Estimates, from a fitted model

Chapter 3 focuses on PZr2S2N3, with an ML-estimated bandgap of 2.79 eV.
Chapter 3 focuses on Cs2O5Pd2, with an ML-estimated high-frequency dielectric constant of 5.1.
Chapter 3 focuses on intermetallic LuAuPd4, with an ML-estimated Debye temperature of 245 kelvin.
Chapter 3 focuses on Co0.2Fe2.8O4 (cobalt iron oxide), with an ML-estimated Debye temperature of 542 kelvin.